These notes report only estimates from a machine-learned model of what the named methods would give, not calculations or measurements. Some random noise has been added.

Our ML-predicted r2SCAN+rVV10 estimate of the relaxed film-substrate work of separation for the interface between Mo(110) and B-terminated TiB<sub>2</sub>(0001) containing Cl at 3.9 atoms per nm² (remark: this method has passed no lab check, and failed one on pairs that react) is 1.5 J/m^2.
When the interface between Ta(110) and N-terminated Ta<sub>2</sub>N(11-21) containing 6.9 atoms of N per square nanometre (remark: not checked against measurements) is treated with ML-predicted DFT-r2SCAN, the work of separation (relaxed separated slabs minus the joined interface, per unit area, with the impurity on its preferred side) is 2.20 J/m^2.
Within the ML-predicted DFT-HSE06 approximation, the binding energy of the complex for neutral defects (positive = bound) for the Br(Ge)–Zn(Ge) complex in Ge (germanium) takes the value 2.0 eV.
We consider the Ta_i defect at the MgY (relaxed from COD 1539461)/SiGe(001) interface (remark: an idealized interface), for which the ML-predicted DFT-r2SCAN bulk-to-interface transfer energy (dopant energy at the best interface site minus that in the semiconductor) is -1.4 eV.
If ML-predicted r2SCAN+rVV10 is used for a film of Au(111) on W<sub>2</sub>C(111) with 1.3e15 atoms/cm² of B at the interface (remark: this method has passed no lab check, and failed one on pairs that react), the resulting work of separation (relaxed, with the impurity staying on whichever surface gives the lower energy) is 2.0 J/m^2.
ML-predicted DFT-r2SCAN puts the relaxed separation energy per unit area for the Sn(100)/LiTaO<sub>3</sub>(10-10) interface with a sheet density of 7.8e14 B atoms per cm² (remark: not checked against measurements) at about 0.5 J/m^2.
Note on the 1NN complex of an extra Fe atom on the monolayer with the Sr-on-W substitution in monolayer WSe<sub>2</sub> (remark: all defects neutral): binding energy with ML-predicted DFT-HSE06 is 1.40 eV.
Result for an interface holding N at 10.0 atoms per nm² between Cr(110) and Ta<sub>2</sub>O<sub>5</sub>(111) (remark: not checked against measurements), ML-predicted DFT-r2SCAN level, work of separation: 0.8 J/m^2.
For a ruthenium–nitrogen defect pair (Ru_{i}–N_{O}) in tetragonal strontium titanium oxide (I4/mcm), the ML-predicted DFT-HSE06 binding energy for neutral pair from neutral constituents (> 0 is attractive) is about 2.94 eV.
The ML-predicted DFT-r2SCAN data give the work of separation for Ir(001) on YVO<sub>4</sub>(100) with a sheet density of 1.1e15 S atoms per cm² where the two meet (remark: not checked against measurements) as 0.1 J/m^2.
The ML-predicted DFT-HSE06 number for the interstitial binding energy (relative to the existing neutral cluster and a distant neutral interstitial, positive if bound) of the complex formed when an extra Zn atom between lattice sites joins a vacancy whose nearest neighbours include three Te in α-germanium is 1.61 eV.
ML-predicted DFT-HSE06 puts the binding energy of the complex for neutral pair from neutral constituents (> 0 is attractive) for Ba at a substitutional site next to the Li interstitial in Si (elemental silicon) at 1.8 eV.
The predicted pairing energy (neutral defects, energy cost of separating the pair) for Nbᵢ–Au_Mo in 2H-MoS₂, using ML-predicted DFT-HSE06, is about 5.4 eV.
The segregation energy (negative when the best interface site is more stable than a site inside the semiconductor) that ML-predicted DFT-r2SCAN assigns to a single vanadium interstitial at the Si(001) face beneath a layer of Y (hcp) (remark: an idealized interface) is about -1.99 eV.
The entry for F on N's site next to interstitial Au in BN (F-43m) records the ML-predicted DFT-HSE06 association energy (neutral defects, energy cost of separating the pair) as 5.2 eV.
With exchange and correlation described by ML-predicted DFT-HSE06, the neutral binding energy (referenced to the two isolated neutral defects, positive if pairing is favoured) for a single Ta adatom adjacent to Pd substituting for Mo in monolayer MoSe<sub>2</sub> is 4.0 eV.
